Estimated by a model fitted to DFT

ML-estimated HSE06 predicts that a complex of a vacancy left by a missing Hf atom and W substituting for Hf at nearest-neighbour separation in polar orthorhombic HfO2 (remark: shallow levels aren't counted) has a ε(-3/-4) above the valence band maximum of 4.37 eV.